Approximate values: calculated results with some random noise added.

The short answer is that the approximate r²SCAN+rVV10 interfacial work of separation for 2L As is about 0.18 J/m2.
Approximate DFT-r2SCAN upper-bound migration barrier for 3D percolation for interstitial N diffusion in orthorhombic YF3 (q=-3) (remark: r2SCAN's barrier changed by +0.31 eV from the smaller supercell to the larger, so it may not be converged in the cell's size): 2.20 eV.
The ΔE_seg per defect for a Σ5(210) GB in Cu with interstitial O at site 1, substitutional O at the expanded site and the compressed site left vacant, according to approximate DFT-r2SCAN, is -0.91 eV.
The short answer is that the approximate DFT-r2SCAN minimum segregation energy for H dissolved in Ti at 750 K is about -0.20 eV.
We report the approximate DFT-r2SCAN metastable (1-/2-) CTL above the VBM for Ti on Zr's site next to interstitial O in monoclinic ZrO2 (P21/c) as about 1.40 eV.
Evaluating the highest TS energy among impurity hops for diffusion of Ga-site Sn via Ga vacancies in β-Ga2O3 (q=-2) (remark: r2SCAN's barrier changed by -0.33 eV from the smaller supercell to the larger, so it may not be converged in the cell's size) with approximate DFT-r2SCAN gives 2.3 eV.
Our approximate DFT-HSE06 estimate of the (3+/1+) CTL below the CBM for the Be(Ga)–C(O) center in beta-Ga2O3 (C2/m) is 1.14 eV.
Going by approximate DFT-HSE06, the (2-/3-) CTL below the CBM for the F(O)–Vac(Sn) center in cassiterite (SnO2) (remark: F_O–v_Sn can rearrange into a lower defect) should be 0.87 eV.
Note on the Ba(Hf)–Vac(O) center in monoclinic HfO2 (P21/c) (remark: the host may rearrange around Ba_Hf–v_O(+2); a lower state of Ba_Hf–v_O(+2) may be missing; the host may rearrange around Ba_Hf(0)): E_bind for Ba(Hf)^{0} + Vac(O)^{2+} ⇌ (Ba(Hf)–Vac(O))^{2+} (positive means attraction) with approximate DFT-r2SCAN is about 1.97 eV.
